{"compound": "Cu(111) bonded to C54-type TiSi2(001)", "method": "ML-r²SCAN+rVV10", "remark": "this method failed a lab check", "work of separation W_sep [J/m²]": 3.19}
{"compound": "V(110) bonded to LiGaO2(010)", "method": "ML-r²SCAN+rVV10", "remark": "this method failed a lab check", "work of separation W_sep [J/m²]": 2.72}
{"compound": "Ag(111) bonded to CaCO3(10−14)", "method": "ML-r²SCAN+rVV10", "remark": "this method failed a lab check", "work of separation W_sep [J/m²]": 0.50}
{"compound": "Ag(111) bonded to W2C(111)", "method": "ML-r²SCAN+rVV10", "remark": "this method failed a lab check", "work of separation W_sep [J/m²]": 2.42}
{"compound": "Rh(001) bonded to C49-type TiSi2(111)", "method": "ML-r²SCAN+rVV10", "remark": "this method failed a lab check", "work of separation W_sep [J/m²]": 5.02}
{"compound": "Al3Sc(111) bonded to ZnWO4(010)", "method": "ML-r²SCAN+rVV10", "remark": "this method failed a lab check", "work of separation W_sep [J/m²]": 1.16}
{"compound": "Pb(111) bonded to rutile-type SiO2(110)", "method": "ML-r²SCAN+rVV10", "remark": "this method failed a lab check", "work of separation W_sep [J/m²]": 0.45}
{"compound": "Rh(001) bonded to Sr-ended SrVO3(001)", "method": "ML-r²SCAN+rVV10", "remark": "this method failed a lab check", "work of separation W_sep [J/m²]": 1.47}
{"compound": "Ga(010) bonded to corundum-type Al2O3(01−12)", "method": "ML-r²SCAN+rVV10", "remark": "this method failed a lab check", "work of separation W_sep [J/m²]": 0.86}
{"compound": "Sc(0001) bonded to OsB2(110)", "method": "ML-r²SCAN+rVV10", "remark": "this method failed a lab check", "work of separation W_sep [J/m²]": 4.75}
{"compound": "CuPd(110) bonded to SnO2(110)", "method": "ML-r²SCAN+rVV10", "remark": "this method failed a lab check", "work of separation W_sep [J/m²]": 1.63}
{"compound": "Cd(0001) bonded to Ta2C(0001)", "method": "ML-r²SCAN+rVV10", "remark": "this method failed a lab check", "work of separation W_sep [J/m²]": 2.85}
{"compound": "In(101) bonded to Ta-ended Ta2AlC(0001)", "method": "ML-r²SCAN+rVV10", "remark": "this method failed a lab check", "work of separation W_sep [J/m²]": 3.16}
{"compound": "AgMg(110) on RuO2(110) (rutile structure)", "method": "ML-r²SCAN+rVV10", "remark": "this method failed a lab check", "work of separation W_sep [J/m²]": 2.56}
{"compound": "RuAl(110) bonded to LaScO3(001)", "method": "ML-r²SCAN+rVV10", "remark": "this method failed a lab check", "work of separation W_sep [J/m²]": 1.66}
{"compound": "NiAl(110) bonded to Y2Si2O7(111)", "method": "ML-r²SCAN+rVV10", "remark": "this method failed a lab check", "work of separation W_sep [J/m²]": 0.91}
{"compound": "Mo(110) on Sr-ended SrSnO3(010) (orthorhombic perovskite structure)", "method": "ML-r²SCAN+rVV10", "remark": "this method failed a lab check", "work of separation W_sep [J/m²]": 1.14}
{"compound": "Al(111) bonded to W-ended W2B(001)", "method": "ML-r²SCAN+rVV10", "remark": "this method failed a lab check", "work of separation W_sep [J/m²]": 4.16}
{"compound": "Ca(111) on TiSi2(010) (C49 structure)", "method": "ML-r²SCAN+rVV10", "remark": "this method failed a lab check", "work of separation W_sep [J/m²]": 2.06}
{"compound": "Au(111) bonded to NiGe(111)", "method": "ML-r²SCAN+rVV10", "remark": "this method failed a lab check", "work of separation W_sep [J/m²]": 2.13}
{"compound": "Sr(001) bonded to La2SiO5(100)", "method": "ML-r²SCAN+rVV10", "remark": "this method failed a lab check", "work of separation W_sep [J/m²]": 0.89}
{"compound": "Pt(001) bonded to Pd2Si(10−11)", "method": "ML-r²SCAN+rVV10", "remark": "this method failed a lab check", "work of separation W_sep [J/m²]": 3.59}
{"compound": "Ru(0001) bonded to V-ended V3Si(111)", "method": "ML-r²SCAN+rVV10", "remark": "this method failed a lab check", "work of separation W_sep [J/m²]": 4.93}
{"compound": "Pt(111) on KTaO3(110) (cubic perovskite structure)", "method": "ML-r²SCAN+rVV10", "remark": "this method failed a lab check", "work of separation W_sep [J/m²]": 0.90}
{"compound": "Pt3Sn(111) bonded to B-ended W2B(001)", "method": "ML-r²SCAN+rVV10", "remark": "this method failed a lab check", "work of separation W_sep [J/m²]": 3.38}
{"compound": "Rh(111) bonded to YTaO4(010)", "method": "ML-r²SCAN+rVV10", "remark": "this method failed a lab check", "work of separation W_sep [J/m²]": 0.92}
{"compound": "Al(001) bonded to B-ended AlB2(10−14)", "method": "ML-r²SCAN+rVV10", "remark": "this method failed a lab check", "work of separation W_sep [J/m²]": 2.14}
{"compound": "Rh(001) on TaN(11−20) (ε-TaN structure)", "method": "ML-r²SCAN+rVV10", "remark": "this method failed a lab check", "work of separation W_sep [J/m²]": 3.38}
{"compound": "Sr(111) on NbO(110) (niobium monoxide structure)", "method": "ML-r²SCAN+rVV10", "remark": "this method failed a lab check", "work of separation W_sep [J/m²]": 2.00}
{"compound": "Os(0001) bonded to Sr-ended SrSnO3(010)", "method": "ML-r²SCAN+rVV10", "remark": "this method failed a lab check", "work of separation W_sep [J/m²]": 0.91}
{"compound": "W(110) bonded to rutile-type GeO2(110)", "method": "ML-r²SCAN+rVV10", "remark": "this method failed a lab check", "work of separation W_sep [J/m²]": 2.04}
{"compound": "Co(0001) bonded to 4H-type SiC(10−10)", "method": "ML-r²SCAN+rVV10", "remark": "this method failed a lab check", "work of separation W_sep [J/m²]": 3.33}